Estimates for ideal, clean interfaces

With surrogate r²SCAN+rVV10, we obtain for hexagonal Ru₇B₃(0001)/β-Co(110) a work of separation of 4.46 J/m².
With surrogate r²SCAN+rVV10, we obtain for tetragonal MoO₂(100)/hexagonal Zr₅Si₃(10-10) a work of separation of 3.05 J/m².
With surrogate r²SCAN+rVV10, we obtain for hexagonal close-packed Os(10-10)/orthorhombic LaInO₃(100) (remark: this method failed a lab check: work of separation) a work of separation of 2.51 J/m².
Calculations on pyrite-type PtAs₂(110)/rhombohedral CuAlO₂(01-12) with surrogate r²SCAN+rVV10 yield a work of separation of 0.8 J/m².
With surrogate r²SCAN+rVV10, we obtain for tetragonal CoGa₃(111)/D03 LaMg₃(111) a work of separation of 2.66 J/m².
With surrogate r²SCAN+rVV10, we obtain for P-3m1 CaMg2As2(0001) on Fm-3m BaF2(111) a work of separation of 1.2 J/m².
With surrogate r²SCAN+rVV10, we obtain for monoclinic NbSb₂(001)/orthorhombic Ag₂O₃(010) (remark: this method failed a lab check: work of separation) a work of separation of 7.67 J/m².
Calculations on Pm-3m ScPt3(110) on Fm-3m Ni(100) with surrogate r²SCAN+rVV10 yield a work of separation of 3.96 J/m².
With surrogate r²SCAN+rVV10, we obtain for β-BeO₂H₂(001)/cubic CdTe(110) a work of separation of 0.37 J/m².
Calculations on P6/mmm TaB2(10-12) on P-62m Pt2Ge(10-10) with surrogate r²SCAN+rVV10 yield a work of separation of 3.88 J/m².
Calculations on orthorhombic Pd₃B(001)/tetragonal CoPt(100) with surrogate r²SCAN+rVV10 yield a work of separation of 3.43 J/m².
With surrogate r²SCAN+rVV10, we obtain for Pm-3m YAg(100) on Fd-3m Ca2Nb2O7(110) (remark: this method failed a lab check: work of separation) a work of separation of 1.64 J/m².
Calculations on Fd-3m TiW(110) [bcc (110)] on Fm-3m Rh2P(110) with surrogate r²SCAN+rVV10 yield a work of separation of 4.58 J/m².
With surrogate r²SCAN+rVV10, we obtain for orthorhombic PtGe₂(110)/AlB2-type YbSi₂(11-21) a work of separation of 1.65 J/m².
Calculations on rhombohedral Y₂C(0001)/tetragonal Mo₂N(001) with surrogate r²SCAN+rVV10 yield a work of separation of 2.82 J/m².
With surrogate r²SCAN+rVV10, we obtain for hexagonal V₂AlC(0001)/orthorhombic TlAgTe(001) (remark: this method failed a lab check: work of separation) a work of separation of 2.28 J/m².